Rough figures, taken from calculations and perturbed at random.

Within the approximate HSE06+SOC approximation, the barrier height for holes going from ZnSe₀.₅Te₀.₅ to MgSe for the junction between ZnTe₀.₅Se₀.₅ and MgSe, (001) orientation, at the in-plane lattice constant of InP takes the value about 1.3 eV.
The energy of segregation to the interface from within In₀.₂₅Ga₀.₇₅N obtained with approximate HSE06 for interfacial N-site S in the In₀.₂₅Ga₀.₇₅N/GaN(0001) heterostructure (at a coverage of 2.85 × 10¹⁴ atoms cm⁻²) is -0.10 eV.
For the pair binding energy (positive = bound) for neutral defects for the complex formed by a Si dopant on an As site and an O dopant on an As site in ZB gallium(III) arsenide, the approximate HSE06 value is 1.3 eV.
Note that the approximate r²SCAN energy change on moving the impurity from the main interface site to the Ga site in the bulk of GaN for zinc substituted for gallium or indium at the interface between In₀.₂₅Ga₀.₇₅N and the GaN(0001) substrate (at a coverage of 2.85 × 10¹⁴ atoms cm⁻²) is 0.06 eV.
System: the complex formed by a F interstitial and a Na dopant on a Ca site in cubic calcium fluoride (Fm-3m); functional: approximate PBE0; E(2−/−) - E_VBM: about 3.33 eV.
The metastable E_CBM - E(0/+) that approximate HSE06 assigns to the complex formed by a Hf dopant on an Al site and a Ge dopant on an Al site in wurtzite aluminum nitride is about 2.41 eV.
Entry for the complex formed by a C dopant on an O site and a C dopant on an O site in monoclinic ordered Hf₀.₅Zr₀.₅O₂ (Pc, alloy in an ordered configuration) (remark: a level of C_O–C_O may be missing): approximate HSE06 pair binding energy (positive = bound) for neutral defects = 4.71 eV.
